Formula & Symmetry & Functional & Young's modulus E [GPa] \\
\hline
AgCa$_2$S$_4$Y & P2/m, monoclinic & ML-r2SCAN & 87 \\